Surrogate-model predictions (not calculations).

Calculations on Sr2TaMoO6 (P21/c) with ML-r2SCAN+U yield a mh* of 2.89 mₑ.
With ML-r2SCAN+rVV10, we obtain for Rb2TiBr5Cl (I4mm, No. 107) a mh* of 1.28 mₑ.
With ML-DFT (r2SCAN), we obtain for monoclinic Gd2W3O12 a mh* of 6.6 mₑ.
Calculations on Tl2ZnCl8 (C2/m, No. 12) with ML-r2SCAN+rVV10 yield a mh* of 2.64 mₑ.
With ML-r2SCAN+rVV10, we obtain for Cs3AuCl2 (Immm, No. 71) a mh* of 1.90 mₑ.
With ML-DFT (r2SCAN), we obtain for Ta3Cl7 (Cmce) a mh* of 7.0 mₑ.
Calculations on HfVF6 (R-3, No. 148) with ML-DFT (r2SCAN) yield a mh* of 22.7 mₑ.
Calculations on Si9H12N4Sb (P1, No. 1) with ML-r2SCAN+rVV10 yield a mh* of 2.53 mₑ.